Please note that all values here are machine-learned estimates of the indicated method's results, not actual calculations or measurements. Some random noise has been added.

For an overlayer of Pt(111) on corundum-type Al2O3(11-20) with an amount of Cl equivalent to 0.55 ML at the buried interface (remark: not checked against measurements), ML-predicted r2SCAN gives the impurity-modified work of separation as about 0.2 J/m².
The ML-predicted r2SCAN prediction for the interface segregation energy (lowest-energy interface site minus semiconductor bulk site) of the In-on-Ge substitution at an interface site in the NiGa/Ge(001) stack (remark: an idealized interface) is about -0.51 eV.
In ML-predicted HSE06, the defect binding energy (pair and separate parts all uncharged, positive means bound) associated with a defect pair in BeO with F on the O sublattice next to the Mo_Be substitutional defect is about 0.9 eV.
In this work, the pair binding energy for Fe occupying one Mo site and Na occupying one Mo site side by side in monolayer MoSe2 (remark: all defects neutral) at the ML-predicted HSE06 level is 0.89 eV.
In ML-predicted r2SCAN, the segregation energy (negative when the best interface site is more stable than a site inside the semiconductor) associated with the Er3Si5/Si(110) interface with Be on a host lattice site (remark: an idealized interface) is about -1.7 eV.
The value we adopt for the ML-predicted r2SCAN impurity-modified work of separation of the Ag(111)/Ru-ended RuSi(111) (caesium chloride structure) interface after the addition of Mg impurities at 1.4e15 cm⁻² (remark: not checked against measurements) is 1.6 J/m².
